Surrogate-model predictions

{"formula": "Au(001) on TiO2(001) (anatase structure)", "xc": "ML-r²SCAN+rVV10", "remark": "this method failed a lab check: a work of adhesion's change between two substrates", "work of interfacial separation per unit area [J m-2]": 0.81}
{"formula": "cubic HoTl (110)/trigonal Ni2In3 (10-10) junction", "xc": "ML-r²SCAN+rVV10", "interface separation energy [J m-2]": 2.27}
{"formula": "I4/mmm HfH2(101) on Fm-3m LaH2(111)", "xc": "ML-r²SCAN+rVV10", "interface separation energy [J m-2]": 1.21}
{"formula": "Tl (0001) on top of TiAl-terminated antiperovskite-structured Ti3AlC (111)", "xc": "ML-r²SCAN+rVV10", "remark": "this method has passed no lab check, and failed one on pairs that react", "work of interfacial separation per unit area [J m-2]": 1.98}
{"formula": "Cmcm CaTi2O4(021) on Fm-3m Cu(100)", "xc": "ML-r²SCAN+rVV10", "interface separation energy [J m-2]": 2.57}
{"formula": "cubic SnTe (110)/orthorhombic Ag2GeS3 (110) junction", "xc": "ML-r²SCAN+rVV10", "interface separation energy [J m-2]": 0.38}
{"formula": "cubic Li2Se (111)/cubic GeTe (111) junction", "xc": "ML-r²SCAN+rVV10", "interface separation energy [J m-2]": 0.46}
{"formula": "hexagonal Ru (10-11)/tetragonal Hf3Si2 (110) junction", "xc": "ML-r²SCAN+rVV10", "interface separation energy [J m-2]": 5.97}
{"formula": "γ-Bi2MoO6 (120)/tetragonal Ba4Sb2O (101) junction", "xc": "ML-r²SCAN+rVV10", "interface separation energy [J m-2]": 1.41}
{"formula": "cubic CdTe (110)/orthorhombic RbO (011) junction", "xc": "ML-r²SCAN+rVV10", "interface separation energy [J m-2]": 0.26}
{"formula": "cubic Laves phase YNi2 (100)/tetragonal Zn3P2 (001) junction", "xc": "ML-r²SCAN+rVV10", "remark": "this method failed a lab check: work of separation", "interface separation energy [J m-2]": 2.54}
{"formula": "orthorhombic Nb2B3 (010)/tetragonal CoPt (001) junction", "xc": "ML-r²SCAN+rVV10", "interface separation energy [J m-2]": 4.38}
{"formula": "orthorhombic FeB (110)/rhombohedral RbHoSe2 (10-14) junction", "xc": "ML-r²SCAN+rVV10", "remark": "this method failed a lab check: work of separation", "interface separation energy [J m-2]": 1.11}
{"formula": "cubic Ir (111)/orthorhombic Cr3C2 (001) junction", "xc": "ML-r²SCAN+rVV10", "interface separation energy [J m-2]": 5.44}
{"formula": "Pnma SnSe(100) on P-1 Fe3Al2Si3(001)", "xc": "ML-r²SCAN+rVV10", "interface separation energy [J m-2]": 1.55}
{"formula": "tetragonal NbAs (101)/tetragonal CdSnAs2 (100) junction", "xc": "ML-r²SCAN+rVV10", "remark": "this method failed a lab check: work of separation", "interface separation energy [J m-2]": 1.72}
{"formula": "I4/mmm WSi2(110) on P63/mcm Sc5Si3(0001)", "xc": "ML-r²SCAN+rVV10", "interface separation energy [J m-2]": 3.18}
{"formula": "V(110) on C-ended WC(0001) (tungsten carbide structure)", "xc": "ML-r²SCAN+rVV10", "remark": "this method has passed no lab check, and failed one on pairs that react", "work of interfacial separation per unit area [J m-2]": 9.37}
{"formula": "orthorhombic GdAlO3 (100)/monoclinic HfSe3 (10-1) junction", "xc": "ML-r²SCAN+rVV10", "interface separation energy [J m-2]": 0.87}
{"formula": "ferroelectric orthorhombic ZrO2 (110)/orthorhombic Sr2SnS4 (010) junction", "xc": "ML-r²SCAN+rVV10", "interface separation energy [J m-2]": 1.25}
{"formula": "Fm-3m Ag(100) on Pnnm OsP2(101)", "xc": "ML-r²SCAN+rVV10", "remark": "this method failed a lab check: work of separation", "interface separation energy [J m-2]": 2.03}
{"formula": "orthorhombic LaGaO3 (001)/orthorhombic Ag2SiO3 (001) junction", "xc": "ML-r²SCAN+rVV10", "interface separation energy [J m-2]": 0.89}
{"formula": "tetragonal WB (001)/tetragonal HfO2 (001) junction", "xc": "ML-r²SCAN+rVV10", "remark": "this method failed a lab check: work of separation", "interface separation energy [J m-2]": 1.46}
{"formula": "P63/mmc AlTi4N3(0001) on C2/c BiVO4(11-1)", "xc": "ML-r²SCAN+rVV10", "remark": "this method failed a lab check: work of separation", "interface separation energy [J m-2]": 3.65}
{"formula": "R3m RbIO3(11-20) on Fm-3m NaF(100)", "xc": "ML-r²SCAN+rVV10", "interface separation energy [J m-2]": 0.34}
{"formula": "trigonal Sc2C (01-11)/orthorhombic YF3 (010) junction", "xc": "ML-r²SCAN+rVV10", "remark": "this method failed a lab check: work of separation", "interface separation energy [J m-2]": 0.82}
{"formula": "R-3m Sr2NI(10-14) on Pnma MoO3(100)", "xc": "ML-r²SCAN+rVV10", "interface separation energy [J m-2]": 0.76}
{"formula": "Cmcm Fe3Al2Si4(001) on I4/mmm SrGa4(103)", "xc": "ML-r²SCAN+rVV10", "interface separation energy [J m-2]": 2.09}
{"formula": "L12 HfIr3 (110)/face-centered cubic Ag (100) junction", "xc": "ML-r²SCAN+rVV10", "interface separation energy [J m-2]": 3.34}
{"formula": "Pm-3m CoAl(110) on P63mc MoN(10-10)", "xc": "ML-r²SCAN+rVV10", "interface separation energy [J m-2]": 3.32}
{"formula": "Bi(0001) on KBr(110) (rock salt structure)", "xc": "ML-r²SCAN+rVV10", "remark": "this method failed a lab check: a work of adhesion's change between two substrates", "work of interfacial separation per unit area [J m-2]": 0.25}
{"formula": "delafossite CuCrO2 (1-102)/orthorhombic CsCuO (110) junction", "xc": "ML-r²SCAN+rVV10", "interface separation energy [J m-2]": 0.53}